ML-r2SCAN+rVV10 predicts that the LaAlO3(11−20)–Tl(0001) interface (remark: this method failed a lab check) has a work of separation W_sep of 0.5 J/m².

ML-r2SCAN+rVV10 gives the Ta2C(0001)–Pt(111) interface (remark: this method failed a lab check) a work of separation W_sep of 6.1 J/m².

ML-r2SCAN+rVV10 predicts that the YAlO3(100)–Rh(111) interface (remark: this method failed a lab check) has a work of separation W_sep of 1.5 J/m².

ML-r2SCAN+rVV10 predicts that the MoN(10−10)–Bi(0001) interface (remark: this method failed a lab check) has a work of separation W_sep of 0.6 J/m².

ML-r2SCAN+rVV10 gives the MoO3(100)–RuAl(110) interface (remark: this method failed a lab check) a work of separation W_sep of 1.3 J/m².

ML-r2SCAN+rVV10 predicts that the Sn-terminated Zr2SnC(0001)–Sr(111) interface (remark: this method failed a lab check) has a work of separation W_sep of 1.9 J/m².

ML-r2SCAN+rVV10 predicts that Mo(110) on LaScO3(100) (orthorhombic perovskite structure) (remark: this method failed a lab check) has a work of separation W_sep of 2.0 J/m².

ML-r2SCAN+rVV10 gives Pt(111) on Ta-ended TaN(0001) (ε-TaN structure) (remark: this method failed a lab check) a work of separation W_sep of 6.3 J/m².

ML-r2SCAN+rVV10 gives the AlF3(01−12)–Ba(110) interface (remark: this method failed a lab check) a work of separation W_sep of 1.1 J/m².

ML-r2SCAN+rVV10 gives the baddeleyite-type ZrO2(111)–Al(111) interface (remark: this method failed a lab check) a work of separation W_sep of 1.0 J/m².

ML-r2SCAN+rVV10 gives the ZrSi(210)–Au(111) interface (remark: this method failed a lab check) a work of separation W_sep of 2.6 J/m².

ML-r2SCAN+rVV10 predicts that the TaSi2(11−21)–Ni(001) interface (remark: this method failed a lab check) has a work of separation W_sep of 4.7 J/m².